Machine-learning estimates, not calculations

surrogate HSE06 gives the nearest-neighbour configuration of the Zn-on-Ca substitution and a single Be atom replacing Ca in fluorite CaF2 an association energy for Be_Ca(0) + Zn_Ca(0) → Be_Ca–Zn_Ca(0) of 0.43 eV.

estimated HSE06 predicts that an indium atom occupying a gallium site paired with potassium on the gallium site in beta-Ga2O3 has a binding energy (positive if they attract) (In_Ga(0) + K_Ga(0) → In_Ga–K_Ga(0)) of 0.09 eV.

ML-HSE06 predicts that one Na atom in an interstitial position adjacent to an interstitial C atom in wurtzite AlN in P63mc has a binding energy (positive if they attract) (between neutral defects) of 3.28 eV.

ML-estimated HSE06 predicts that substitutional I on the N site immediately neighbouring substitutional Mn on the Si site in beta-Si3N4 has a binding energy (positive if they attract) (I_N(+2) + Mn_Si(-2) → I_N–Mn_Si(0)) of 3.44 eV.

ML-HSE06 gives the 1NN complex of the H_i defect with a vacant O site in alpha-quartz SiO2 in P3221 a binding energy for v_O(0) + H_i(0) → v_O–H_i(0) of 1.08 eV.

ML-HSE06 gives the P_O-Zn_Al complex in alpha-Al2O3 in R-3c an energy released by the reaction P_O(+1) + Zn_Al(-1) → P_O–Zn_Al(0) of 0.95 eV.

ML-HSE06 predicts that the As_In-Nb_Zn complex in InGaZnO4 in P2/m (an ordered alloy) has a pair binding energy (As_In(0) + Nb_Zn(+2) → As_In–Nb_Zn(+2)) of 0.33 eV.

ML-HSE06 predicts that migration of interstitial Si in La2O3 in P-3m1 (hexagonal, charge -2) has a long-range migration barrier of 1.27 eV.

ML-predicted HSE06 predicts that the Se_C-Cu_i complex in 4H-SiC has a binding energy with the Fermi level at mid-gap of -0.73 eV.

ML-HSE06 predicts that Cl at a site normally held by O in the first coordination shell of Cu on the Sc sublattice in bixbyite Sc2O3 (remark: shallow levels aren't counted) has a thermodynamic +1/0 level above the valence band of 1.39 eV.

ML-HSE06 gives Ag at a site normally held by Hf immediately neighbouring substitutional Ba on the Hf site in monoclinic HfO2 in P21/c (remark: shallow levels aren't counted) an energy of the -1/-2 transition above the valence band top of 1.81 eV.

ML-predicted HSE06 predicts that substitutional Y on the Al site directly beside Re on the Al sublattice in rhombohedral LaAlO3 in R-3c has an energy gain upon Re_Al(+4) + Y_Al(0) → Re_Al–Y_Al(+4) of 0.05 eV.

ML-predicted HSE06 gives a nearest-neighbor pair of interstitial Mn and As replacing a C atom in diamond a binding energy, neutral complex from neutral partners of 2.45 eV.

ML-HSE06 gives the Be_i-Cr_i complex in wurtzite GaN a reaction energy gain for Be_i(+2) + Cr_i(0) + 2 e⁻ → Be_i–Cr_i(0) of 1.03 eV.

ML-HSE06 predicts that Ga on Zr's site next to S on O's site in monoclinic ZrO2 in P21/c (remark: shallow levels aren't counted) has a position of the +5/+3 level above the VBM of 1.04 eV.

estimated r2SCAN predicts that the As interstitial [+3] in orthorhombic YF3 has a migration enthalpy of 1.77 eV.